Surrogate-model predictions

Crystal & Theory & Remark & Result \\
\hline
R-3m PdCoO2(01-15) on P63mc AlN(11-20) & estimated r2SCAN+rVV10 & this method failed a lab check: work of separation & ideal work of separation (W$_{sep}$) 1.96 J/m^2 \\
CaUO$_{4}$(01$\bar{1}$2) with a MoC(10$\bar{1}$1) overlayer & estimated r2SCAN+rVV10 & this method failed a lab check: work of separation & ideal work of separation (W$_{sep}$) 2.31 J/m^2 \\
CaO(100) with a GaPO$_{4}$(10$\bar{1}$2) overlayer & estimated r2SCAN+rVV10 & - & ideal work of separation (W$_{sep}$) 1.37 J/m^2 \\
LaTe(100) with a Ga(111) overlayer & estimated r2SCAN+rVV10 & - & ideal work of separation (W$_{sep}$) 1.25 J/m^2 \\
Nb$_{6}$C$_{5}$(110) with an Y$_{5}$Ge$_{3}$(0001) overlayer & estimated r2SCAN+rVV10 & - & ideal work of separation (W$_{sep}$) 3.12 J/m^2 \\
AgScSe$_{2}$(10$\bar{1}$0) with a MnAl(001) overlayer & estimated r2SCAN+rVV10 & this method failed a lab check: work of separation & ideal work of separation (W$_{sep}$) 1.77 J/m^2 \\
SnTe(110) with a CrO$_{2}$(110) overlayer & estimated r2SCAN+rVV10 & this method failed a lab check: work of separation & ideal work of separation (W$_{sep}$) 0.98 J/m^2 \\
PtCoO$_{2}$(01$\bar{1}$2) with a RuB$_{2}$(001) overlayer & estimated r2SCAN+rVV10 & - & ideal work of separation (W$_{sep}$) 2.53 J/m^2 \\
Imma BaPbO3(001) on F-43m GaSb(110) & estimated r2SCAN+rVV10 & - & ideal work of separation (W$_{sep}$) 1.94 J/m^2 \\
P4/mmm NbIr(101) on Pm-3m TiRu(111) & estimated r2SCAN+rVV10 & - & ideal work of separation (W$_{sep}$) 4.38 J/m^2 \\
LiBr(100) with a ScSi(010) overlayer & estimated r2SCAN+rVV10 & this method failed a lab check: work of separation & ideal work of separation (W$_{sep}$) 0.47 J/m^2 \\
film of Al(001) on InTaO$_{4}$(010) & estimated r2SCAN+rVV10 & this method failed a lab check: a work of adhesion's change between two substrates & separation work 1.68 J/m^2 \\
Zr$_{3}$Te(100) with a TiH$_{2}$(101) overlayer & estimated r2SCAN+rVV10 & - & ideal work of separation (W$_{sep}$) 2 J/m^2 \\
P21/c MoO2(10-1) on Im-3m Fe(110) & estimated r2SCAN+rVV10 & - & ideal work of separation (W$_{sep}$) 2.64 J/m^2 \\
P4/nmm PrOI(001) on R3m BaTiO3(11-20) & estimated r2SCAN+rVV10 & - & ideal work of separation (W$_{sep}$) 0.27 J/m^2 \\
Fm-3m Co2FeSi(110) on Cmcm CaAg(001) & estimated r2SCAN+rVV10 & - & ideal work of separation (W$_{sep}$) 2.36 J/m^2 \\
hexagonal GaN(0001)B with a hexagonal ZnS(0001)A [4H polytype] overlayer & estimated r2SCAN+rVV10 & - & ideal work of separation (W$_{sep}$) 1.14 J/m^2 \\
Cu(111) with an YCu$_{5}$(10$\bar{1}$0) overlayer & estimated r2SCAN+rVV10 & - & ideal work of separation (W$_{sep}$) 2.82 J/m^2 \\
ZnO(0001)A with an AlN(0001)A overlayer & estimated r2SCAN+rVV10 & - & ideal work of separation (W$_{sep}$) 2.82 J/m^2 \\
I41md NbAs(001) on I41/a SrZnF4(001) & estimated r2SCAN+rVV10 & this method failed a lab check: work of separation & ideal work of separation (W$_{sep}$) 1.53 J/m^2 \\
CaZn$_{2}$As$_{2}$(0001) with a ZrSi(010) overlayer & estimated r2SCAN+rVV10 & this method failed a lab check: work of separation & ideal work of separation (W$_{sep}$) 1.14 J/m^2 \\
ZnTiO$_{3}$(0001) with an Ag(111) overlayer & estimated r2SCAN+rVV10 & this method failed a lab check: work of separation & ideal work of separation (W$_{sep}$) 1.1 J/m^2 \\
SrF$_{2}$(110) with a Zr(10$\bar{1}$1) overlayer & estimated r2SCAN+rVV10 & this method failed a lab check: work of separation & ideal work of separation (W$_{sep}$) 0.93 J/m^2 \\
Pm-3m TaIr3(110) on F-43m GaP(100) & estimated r2SCAN+rVV10 & this method failed a lab check: work of separation & ideal work of separation (W$_{sep}$) 3.75 J/m^2 \\